## Rb10Hg3Cl16 (I4/m), single Hg ↔ Rb site swap, charge: 0
ML-r2SCAN+rVV10 results
swap energy ΔE_swap for two nearby atoms: 1.38 eV

## MnFe14Co (R3m), single Co ↔ Fe site swap, charge: 0
ML-r2SCAN results
swap energy ΔE_swap for two nearby atoms: -0.32 eV

## Al3PdN (Pm-3m), single Al ↔ Pd site swap, charge: 0
ML-r2SCAN results
swap energy ΔE_swap for two nearby atoms: 2.09 eV

## C4H4O3N2 (P212121), single C ↔ H site swap, charge: 0
ML-r2SCAN+rVV10 results
swap energy ΔE_swap for two nearby atoms: 1.24 eV

## Nd4YTm3O8 (R-3m), single Y ↔ Tm site swap, charge: 0
ML-r2SCAN+rVV10 results
swap energy ΔE_swap for two nearby atoms: -0.21 eV

## HfPt3C (Pm-3m), single Pt ↔ Hf site swap, charge: 0
ML-r2SCAN results
swap energy ΔE_swap for two nearby atoms: 2.74 eV

## C3H10ClNO3 (P212121), single H ↔ Cl site swap, charge: 0
ML-r2SCAN results
swap energy ΔE_swap for two nearby atoms: 2.08 eV

## PdCu2Be6 (Imma), single Cu ↔ Pd site swap, charge: 0
ML-r2SCAN results
swap energy ΔE_swap for two nearby atoms: -0.04 eV

## Pt6Sn2B (Fm-3m), single Sn ↔ Pt site swap, charge: 0
ML-r2SCAN results
swap energy ΔE_swap for two nearby atoms: 2.06 eV

## Sr2CuO2F (R-3m), single Sr ↔ O site swap, charge: 0
ML-r2SCAN results
swap energy ΔE_swap for two nearby atoms: 8.30 eV

## Cu2ZnSc2O5 (Cm), single Cu ↔ Zn site swap, charge: 0
ML-r2SCAN results
swap energy ΔE_swap for two nearby atoms: 0.74 eV

## Sr5Nb5O17 (Pnnm), single Nb ↔ Sr site swap, charge: 0
ML-r2SCAN results
swap energy ΔE_swap for two nearby atoms: 3.70 eV